Calculated results with some random noise added

## wurtzite GaN, magnesium substituting for gallium next to scandium at a gallium site
approximate HSE06 results
binding energy associated with Mg_Ga(0) + Sc_Ga(0) → Mg_Ga–Sc_Ga(0): 0.42 eV